# A fitted model's guesses for real and hypothetical materials (not simulated directly)

Compound  Symmetry  Method  Modulus of rigidity (G) [GPa]
SrMgNi2In4  Amm2, orthorhombic  ML-r2SCAN  33
La4Fe2Si8IrRh  C2/m  ML-r2SCAN  66